ML-r2SCANh gives Cd4O(AsO4)2 (space group P31m) a low-frequency dielectric constant of 10.